# room-temperature ML-estimated band gap for Bi1 Cl1 Se1
value = '2.02 eV'
Room-temperature ML-estimated forbidden gap of Yb<sub>2</sub>MgZrO<sub>6</sub> (ytterbium magnesium zirconium oxide): 3.95 eV
This thesis concerns CaCu<sub>0.03</sub>Ag<sub>0.97</sub>As (calcium copper silver arsenide) (space group #189), which has an ML-estimated bandgap of 0.96 eV.
YbIn<sub>2</sub>As<sub>2</sub> (ytterbium indium arsenide)    ML-estimated bandgap    0.03 eV
KI<sub>0.8</sub>Cl<sub>0.2</sub> shows an ML-estimated energy gap of around 6.12 electronvolts.
The room-temperature ML-estimated band gap energy of Gd<sub>1.34</sub>Sc<sub>0.66</sub>Se<sub>3</sub> (gadolinium scandium selenide) is 1.40 eV.
Actually the ML-estimated band gap E_g of CeTl<sub>2</sub>Mn<sub>2</sub>Te<sub>0.08</sub>S<sub>6.92</sub> is 1.6 electron-volts.
In contrast, Ba<sub>0.84</sub>Sr<sub>0.16</sub>Si<sub>2</sub> (barium strontium silicide) has an ML-estimated band-gap energy of 1.95 electronvolts.